Approximate values from a learned model for possibly hypothetical materials (not simulated directly)

1. amorphous Ba44Nb35Zr21 oxide: ML-r2SCAN+rVV10 (remark: a learned potential made the glass) formation energy -3.25 eV/atom
2. CsBaPSe4 (Pnma): ML-r2SCAN+rVV10 hole mass 1.04 m_e
3. titanium aluminide (110) [P4/mmm]/zirconium nitride (100) [Fm-3m] interface: ML-r2SCAN+rVV10 (remark: this method failed a lab check) work of separation 2.25 J/m²
4. lithium peroxide (11-20) [P6_3/mmc]/Gd3BiO3(20-1) [C2/m] heterostructure: ML-r2SCAN+rVV10 with HSE06 band edges (remark: 4f levels left out) valence offset (film less substrate) -3.49 eV
5. La-Ca compound LaCa3 (#221), (221)-oriented surface: ML-r2SCAN meta-GGA work function 2.87 eV
6. junction between Ca0.5Pb0.5HfO3 and lead metastannate on SrTiO3(001): an ML model of a dielectric-dependent hybrid + SOC (remark: this method failed a lab check) electron barrier from the first layer into the second -1.77 eV
7. Nb-Cu-Ir compound NbCuIr (#194): ML-r2SCAN meta-GGA predicted band gap 0.00 eV
8. NaAl2P5O16 (#7): ML-r2SCAN meta-GGA hole mass 9.5 m_e
9. BaAg2GeSe3S (#1), S_Ba: ML-HSE06 hybrid DFT (remark: further charges may be stable) transition level above valence band (+1/0) 0.01 eV
10. Ta3Sn2GeIr4Rh8 (110) surface (#35): ML-r2SCAN meta-GGA work function 4.60 eV
11. Ca5Al2Si3O14 (C2/c), Al on Ca's site, in the growth that favours it most: ML-r2SCAN with HSE06 band edges (remark: further charges may be stable) formation energy with Fermi level in mid gap 1.56 eV
12. amorphous Al0.64B0.24Li0.12O1.38: ML-r2SCAN+rVV10 (remark: a learned potential made the glass) density 2.73 g/cm³
13. Ta-Nb-Au compound Ta2NbAu (#65): ML-r2SCAN meta-GGA plasma frequency 5.68 eV
14. amorphous Se9Si39Te52: ML-r2SCAN meta-GGA (remark: a learned potential made the glass) static dielectric constant 9.7
15. BaLaCoRuO6 (#7): ML-r2SCAN meta-GGA shear modulus 60 GPa
16. amorphous Hf0.44Y0.39Ge0.17O1.805: ML-r2SCAN+rVV10 (remark: a learned potential made the glass) Young's modulus 122 GPa
17. S in Al at 800 K: ML-r2SCAN meta-GGA free energy of segregation to grain boundaries -1.03 eV
18. Cs2PrF5 (cesium praseodymium fluoride) (#62): ML-HSE06 hybrid DFT electronic permittivity 2.26
19. Hf5Si3/H-terminated diamond(001) contact: ML-r2SCAN meta-GGA interface energy 2.17 J/m²
20. Rb4Ni6TeS7 (P-1): ML-HSE06 hybrid DFT electronic permittivity 5.69
21. Ba-Sc-Al-Cu compound BaScAl8Cu2 (#123): ML-r2SCAN meta-GGA phonon-limited resistivity at 300 K 16.6 μΩ cm
22. Sn solute in Rh at 900 K: ML-r2SCAN meta-GGA free energy of segregation to grain boundaries -0.52 eV
23. Be3S8SeO16F12 (#1): ML-HSE06+D3 formation energy -1.72 eV per atom
24. amorphous Ni54Hf33Al13: ML-r2SCAN meta-GGA (remark: a learned potential made the glass) formation energy -0.42 eV/atom